These calculated values have been blurred a little, so none is exact

formula & symmetry & case & theory & remark & result \\
\hline
rutile TiO2 & - & Cu(i) in the +1 charge state & approximate HSE06 & - & migration barrier (along [0 0 1]) 0.32 eV \\
SrTiO3 & I4/mcm & +4 state of the Zr interstitial, tetragonal & approximate r2SCAN & - & hopping barrier for long-range diffusion (in all three dimensions) 2.7 eV \\
NiSi2 & Fm-3m & Ti_Ni with a neighbouring V_Ni, fluorite-type & approximate r2SCAN & In r2SCAN the search met a form with two or more host atoms on other elements' sites, 1.3 eV under the path's top; The r2SCAN search in 96 sites also met a path whose top is at only about 2.2 eV & activation energy for migration (at least along [1 0 1]) 2.83 eV \\
ZnSe & - & +1 state of interstitial Li, zinc-blende & approximate r2SCAN & - & hopping barrier for long-range diffusion (in all three dimensions) 0.82 eV \\
HfSiO4 & - & P interstitial carrying total charge -1, zircon-type & approximate r2SCAN & - & migration barrier (along [0 0 1]) 0.85 eV \\
InGaZnO4 & - & interstitial Br atoms with charge +1, ordered crystalline & approximate r2SCAN & - & rate-limiting migration barrier (along [0 1 0]) 1.48 eV \\
TaC & Fm-3m & vacancy-mediated Mn diffusion, rock-salt, on Ta's site, paired with a vacancy of Ta & approximate r2SCAN & The lowest form has the vacancy as far from the guest as the definition allows, so they may repel, and be kept together only by the definition & migration barrier (in all three dimensions) 4.63 eV \\
ZnS & F-43m & Ni interstitial with charge +1, zinc-blende, unpaired electrons: 1 & approximate r2SCAN & The lowest form's or the saddle's largest moves, in the smaller cell and then in HSE06, add up to over 0.8 Å, so HSE06's value is less sure & hopping barrier for long-range diffusion (in all three dimensions) 0.01 eV \\
Y2O3 & - & S(i), q = +2, bixbyite & approximate r2SCAN & - & kinetic barrier to long-range diffusion (in all three dimensions) 1.26 eV \\
Y3Al5O12 & - & Br in interstitial configuration, q = +1, garnet & approximate r2SCAN & - & rate-limiting migration barrier (in all three dimensions) 1.17 eV \\
GaP & F-43m & mobile interstitial Br in charge state +1, zinc-blende & approximate r2SCAN & - & kinetic barrier to long-range diffusion (in all three dimensions) 1.13 eV \\
HfO2 & - & Na_int carrying total charge +1, polar orthorhombic & approximate HSE06 & 2 of the search's elastic bands or relaxations gave no result, which could hide a lower path & migration barrier (along [0 0 1]) 2.29 eV \\
Si & - & Sn substituting Si and migrating via a Si vacancy in charge state 0, diamond-cubic & approximate r2SCAN & In r2SCAN, at the lowest form, the triplet lies only +0.04 eV from the closed shell before it relaxes, and it has a path only in the smaller cell & energy barrier for diffusion (excluding formation) (in all three dimensions) 1.36 eV \\
Ge & Fd-3m & F migration by the interstitial mechanism, diamond-cubic, charge -1 & approximate r2SCAN & - & activation energy for migration (in all three dimensions) 0.46 eV \\
AlAs & F-43m & -1 state of the Sb_As–V_As complex, zinc-blende & approximate HSE06 & - & migration barrier (in all three dimensions) 2.78 eV \\
bixbyite Sc2O3 & - & -3 state of Y_Sc + V_Sc complex & approximate HSE06 & - & migration barrier (along [1 1 -1]) 2.92 eV \\
Cu & - & vacancy-assisted Mn on Cu sites (with V_Cu), fcc & approximate r2SCAN & - & long-range migration barrier (in all three dimensions) 0.56 eV \\
BN & F-43m & Cu migration by the interstitial mechanism, zinc-blende, charge +1 & approximate r2SCAN & - & migration barrier (in all three dimensions) 0.51 eV \\
SiO2 & - & +1 state of K(i), α-quartz & approximate HSE06 & - & activation energy for migration (along [0 0 1]) 0.24 eV \\
Co & P63/mmc & Cu migration by the vacancy mechanism, hcp, on Co's site, paired with a vacancy of Co & approximate r2SCAN & - & migration barrier (in all three dimensions) 1.45 eV \\
CdTe & F-43m & O_int with charge -2, zinc-blende & approximate r2SCAN & The lowest form's or the saddle's largest moves, in the smaller cell and then in HSE06, add up to over 0.8 Å, so HSE06's value is less sure & migration barrier (in all three dimensions) 1.64 eV \\